Estimates, from a fitted model

The ML-estimated modulus of compression of CsF0.94Cl0.06, for what it's worth, is 22.5 GPa.

In Ag3Nd3Sb4 the ML-estimated bulk modulus is 67 GPa at room temperature.

Exercise 4. Use the fact that the ML-estimated volume modulus of Pt0.06N0.94C is 42.3 GPa.

Near room temperature, the ML-estimated bulk modulus B of GaBi0.96Sb0.04TeO6 is 133 GPa.

As a reference point, CCr2Ga2 has an ML-estimated bulk modulus of 141 gigapascals.

In LaO6PtSb, ML-estimated bulk modulus B is 143 GPa.

DyO4Tl4, ML-estimated compression modulus: 30 GPa (RT)

# ML-estimated polycrystalline bulk modulus of VGaO4: 100 GPa

The reference value for the ML-estimated bulk modulus of NPd2W3 [P4_132] is 290 GPa.

Note that the room-temperature ML-estimated compression modulus of Br5CsPd2 is 12.2 GPa.

Al2Ge2S5 has an ML-estimated bulk modulus of 32.2 GPa.